{"formula": "Hf-doped Ni at 550 K", "xc": "ML-r2SCAN", "free energy of segregation to grain boundaries [eV]": -0.90}
{"formula": "O-doped Al at 650 K", "xc": "ML-r2SCAN", "free energy of segregation to grain boundaries [eV]": -0.31}